Learned estimates of DFT results for possibly hypothetical materials:

BiSnAsS (Pmm2), neutral point defect V$_{\mathrm{S}}$, S-rich chemical potentials / ML-r2SCAN+rVV10 / formation energy: 1.87 eV
ZnRbP (P6$_3$/mmc) / ML-r²SCAN / electronic permittivity: 6.99
Zn$_5$Ac(10$\bar{1}$1) (P6/mmm) / ML-r²SCAN / surface energy: 1.10 J/m2
AlCo$_6$Ta$_2$(2 1 1) (Fm$\bar{3}$m) / ML-r²SCAN / work function: 4.46 eV